Bi2GeO5 (C2/c), interstitial H; an ML model of the study of a defect (r²SCAN, against HSE06's band edges) (remark: further charges may be stable); defect formation energy (DFE) with E_F at the center of the band gap, under defect-favoring growth conditions 0.24 eV
ordered Mg₀.₅Cd₀.₅Se (No. 115), Li on the Cd site (Li(Cd)); an ML model of the study of a defect (r²SCAN+rVV10, against HSE06's band edges, with one trapped carrier's self-interaction removed) (remark: further charges may be stable); defect formation energy (DFE) with E_F at the center of the band gap, under defect-favoring growth conditions 0.37 eV
ScF₃ (No. 221), Zr on the Sc site (Zr(Sc)), in the growth that favours it most; ML-r²SCAN with HSE06 band edges (remark: further charges may be stable); midgap formation energy -2.17 eV
BaTiO₃ (No. 99), Ir on the Ti site (Ir(Ti)); an ML model of the study of a defect (r²SCAN, against HSE06's band edges) (remark: further charges may be stable); defect formation energy (DFE) with E_F at the center of the band gap, under defect-favoring growth conditions 0.26 eV